A fitted model's guesses (not calculations)

| Crystal | Method | Remark | Work of separation [J/m²] |
|---|---|---|---|
| monoclinic Li₃TaO₄(001)/tetragonal InGaP₂(100) [zincblende (110)] | ML-r2SCAN+rVV10 | this method failed a lab check | 0.55 |